Compound  Symmetry  Method  Remark  Estimated band gap volume deformation potential [eV]
BiLaSr2O6  C2/m  ML-r²SCAN  -  -5.3
CoTlCl3  Cm  ML-r2SCAN+U  -  1.9
AlCa3P3  Pnma  ML-r²SCAN  -  2.0
ZnNa2MgF6  P21/c  ML-r²SCAN  -  -4.6
AlGaBeTe2Se2  P1  ML-r2SCAN+rVV10  -  1.5
Sn2MgMnO6  C2/m  ML-r2SCAN+U  -  0.7
Mg5Be5Sb4Te4Ir4  I41/amd  ML-r²SCAN  -  0.3
C10H4P2S2  P-1  ML-r2SCAN+rVV10  -  1.9
Zr3MoN6  Pnma  ML-r²SCAN  -  0.8
Y3W3SnO11  Cmcm  ML-r2SCAN+U  -  0.9
C8H12N2NiO4S2  P21  ML-r2SCAN+rVV10  -  0.6
YbNaP2O7  P21/c  ML-r²SCAN  -  -0.8
Sn3Ga4In4SrTe4S12  P-1  ML-r2SCAN+rVV10  -  1.9
LuLaSb2O8  I-4  ML-r²SCAN  -  -2.8
Ce2O2S  I4/mmm  ML-r²SCAN  -  4.4
YLa2O4I  P4/mmm  ML-r²SCAN  -  -2.0
NiBi4S7  C2/m  ML-r2SCAN+rVV10  -  1.8
Tl3AlCaB2F14  R3  ML-r²SCAN  -  1.5
CdCa2Te3  P-3m1  ML-r2SCAN+rVV10  -  1.5
Mo2MgVO6  R3  ML-r2SCAN+U  -  1.3
Cu2V4O9  Cc  ML-r2SCAN+U  -  1.1
MoTiNiO6  R3m  ML-r2SCAN+U  -  2.4
ZnAg2SiSe4  I-42m  ML-r²SCAN  -  -2.9
ordered Sr0.75Ca0.25O  P4/mmm  ML-r2SCAN+rVV10  -  1.5
HfSc2CaO6  R3  ML-r²SCAN  -  -2.6
BaNa2B6O11  C2/c  ML-r²SCAN  -  -4.5
PrGdS3  P21/m  ML-r²SCAN  4f levels left out  2.9
La2SbO5F  P21/c  ML-r²SCAN  -  -6.4
C8F6N2O4  C2221  ML-r2SCAN+rVV10  -  1.1